Estimated by a model fitted to DFT

Crystal, Space group, Case, Functional, Remark, Result
theta-Al2O3, C2/m, Si at an Al site paired with interstitial Li, ML-estimated HSE06, shallow levels aren't counted, thermodynamic charge transition level (+2/0) from the valence band 5.24 eV
monoclinic HfO2, -, Ti_Hf substitutional defect and Cd substituting for Hf on neighbouring sites, ML-estimated HSE06, -, fixed-charge binding energy (q = -3) -0.28 eV
rutile TiO2, -, interstitial Ga in charge state +1, surrogate HSE06, -, kinetic barrier to long-range diffusion 0.9 eV
diamond cubic Si, Fd-3m, Mg on the Si sublattice as a nearest neighbour of the In_Si substitutional defect, surrogate HSE06, shallow levels aren't counted, transition level above valence band (+1/0) 0.08 eV
GaP, F-43m, "Te migration by the interstitial mechanism, zinc-blende, charge +2", ML-HSE06, -, migration energy 1.28 eV
wurtzite AlN, -, As_N-Y_Al complex, estimated HSE06, shallow levels aren't counted, E(+3/+2) − E_VBM 0.63 eV
GaN, P63mc, "interstitial rhenium diffusion, wurtzite, charge +2", estimated r2SCAN, -, long-range migration barrier 1.4 eV
rock-salt MgO, -, Ba atom at an interstitial site with charge +2, ML-predicted r2SCAN, -, migration enthalpy 2.7 eV
monoclinic ZrO2, -, one Na atom in an interstitial position directly beside Mg on the Zr sublattice, ML-HSE06, shallow levels aren't counted, transition level above valence band (+1/-1) 1.09 eV
germanium, -, B on Ge's site next to interstitial K, ML-estimated HSE06, -, binding energy (positive if they attract) (B_Ge(-1) + K_i(+1) → B_Ge–K_i(0)) 0.29 eV
AlAs, F-43m, "interstitial Sb atom, q = 0, zinc-blende", ML-r2SCAN, -, migration barrier 0.93 eV
β-Ga2O3, -, interstitial Cu directly beside W occupying one Ga site, estimated HSE06, shallow levels aren't counted, energy of the +1/0 transition above the valence band top 4.01 eV
bixbyite In2O3, -, nearest-neighbor pair of a Li interstitial and S in place of one O atom, ML-predicted HSE06, -, binding energy at E_F = the conduction band's bottom 0.06 eV
"hafnon, HfSiO4", -, diffusing Ta interstitials in the +3 charge state, ML-HSE06, -, migration enthalpy 0.77 eV
HfZrO4, Pc, "Al-on-Hf substitution paired with a single Be atom replacing Hf at nearest-neighbour distance, an ordered alloy", surrogate HSE06, shallow levels aren't counted, +1/0 thermodynamic level below the CBM 4.76 eV
Cu2O, Pn-3m, "Ag interstitial [+1], cuprite", ML-estimated HSE06, -, migration barrier 0.28 eV
hexagonal La2O3, -, "nearest-neighbor pair of an extra, interstitial Li atom and a F_O substitution", estimated HSE06, shallow levels aren't counted, +2/0 thermodynamic level (from VBM) 4.75 eV
diamond, -, "extra, interstitial C atom next to interstitial N", surrogate HSE06, -, binding energy (positive if they attract) (C_i(0) + N_i(-1) → C_i–N_i(-1)) 4.53 eV
3C-SiC, F-43m, N_C substitutional defect immediately neighbouring Co at an interstitial site, ML-HSE06, shallow levels aren't counted, thermodynamic +2/+1 level above the valence band 2.05 eV
zinc-blende GaAs, -, F on As's site next to Te on As's site, estimated HSE06, shallow levels aren't counted, transition level above valence band (+3/+1) 0.29 eV
2H-MoS2, P63/mmc, complex of Ca substituting for Mo and interstitial Cl at nearest-neighbour separation, ML-estimated HSE06, shallow levels aren't counted, thermodynamic 0/-1 level above the valence band 0.32 eV
TiC, -, "Ru substituting C and migrating via a C vacancy, rock-salt", ML-r2SCAN, -, diffusion barrier 4.55 eV
rutile GeO2, P42/mnm, Te_O-Zn_Ge complex, estimated HSE06, shallow levels aren't counted, +4/+2 thermodynamic level (from VBM) 0.7 eV
wurtzite ZnO, P63mc, nearest-neighbour configuration of Ag on the Zn sublattice and a vacancy left by a missing Zn atom, ML-predicted HSE06, shallow levels aren't counted, E(-1/-2) − E_VBM 1.22 eV